{"compound": "a-Al₀.₆₈Si₀.₃₂O₀.₅₄N₀.₇₅", "method": "ML-r²SCAN+rVV10", "remark": "a learned potential made the glass", "per-atom formation energy [eV per atom]": -2.00}
{"compound": "Ni₄₄Ti₃₂In₁₇P₇ metallic glass", "method": "ML-r2SCAN", "remark": "a learned potential made the glass", "per-atom formation energy [eV per atom]": -0.33}